Estimated by a model fitted to DFT

{"formula": "monoclinic TaTe2(20-1) deposited on cubic Cs2TeBr6(111)", "xc": "surrogate r²SCAN+rVV10", "remark": "this method failed a lab check: work of separation", "work of separation [J/m²]": 0.24}
{"formula": "α-V2C(110) deposited on orthorhombic ScAlO3(100)", "xc": "surrogate r²SCAN+rVV10", "remark": "this method failed a lab check: work of separation", "work of separation [J/m²]": 2.92}
{"formula": "hexagonal BN(0001) deposited on cubic InP(111)B", "xc": "surrogate r²SCAN+rVV10", "work of separation [J/m²]": 0.27}
{"formula": "P63/mmc Ti3Al(10-10) on P6/mmm La10Si8O3(10-10)", "xc": "surrogate r²SCAN+rVV10", "work of separation [J/m²]": 2.82}
{"formula": "orthorhombic AuSn4(010) deposited on fcc Pd(111)", "xc": "surrogate r²SCAN+rVV10", "work of separation [J/m²]": 2.85}
{"formula": "Fm-3m ScB12(100) on P-6m2 ZrTe(10-10)", "xc": "surrogate r²SCAN+rVV10", "work of separation [J/m²]": 0.68}
{"formula": "cementite-type Cr3C(010) deposited on orthorhombic TiGe2(001)", "xc": "surrogate r²SCAN+rVV10", "work of separation [J/m²]": 4.89}
{"formula": "cubic Pd3Sn(110) deposited on tetragonal LaOF(001)", "xc": "surrogate r²SCAN+rVV10", "remark": "this method failed a lab check: work of separation", "work of separation [J/m²]": 0.76}
{"formula": "fcc Al(100) deposited on cubic ZrIr3(111)", "xc": "surrogate r²SCAN+rVV10", "work of separation [J/m²]": 4.54}
{"formula": "orthorhombic BaCu2Se2(100) deposited on loellingite FeAs2(010)", "xc": "surrogate r²SCAN+rVV10", "work of separation [J/m²]": 1.16}
{"formula": "Ta2C(0001)/TiAl(101) interface", "xc": "surrogate r²SCAN+rVV10", "remark": "this method has passed no lab check, and failed one on pairs that react", "work of separation [J/m²]": 4.5}
{"formula": "I41md TaP(103) on C2/c Ta2O5(110)", "xc": "surrogate r²SCAN+rVV10", "remark": "this method failed a lab check: work of separation", "work of separation [J/m²]": 0.92}